Calculated results with some random noise added

[approximate hybrid DFT (HSE06)] ferroelectric orthorhombic HfO₂, (F_O + V_O) complex: binding energy E_b for (F_O–V_O)× from F_O• + V_O′ (positive means attraction) = 0.25 eV
[approximate hybrid DFT (HSE06)] InGaZnO4 in P2/m, W on In's site next to interstitial F, an ordered alloy (remark: F_i can rearrange into a lower defect): binding energy E_b for neutral pair from neutral constituents (positive means attraction) = 2.96 eV